Approximate values from a learned model for possibly hypothetical materials

We ran an ML model of a dielectric-dependent hybrid+SOC on the junction between β-Al0.25In0.25Ga1.5O3 and β-Al0.75In0.5Ga0.75O3 (substrate: β-In0.25Ga1.75O3(001)) (remark: this method failed a lab check) and found that its electron barrier from the first layer into the second layer is 0.1 eV.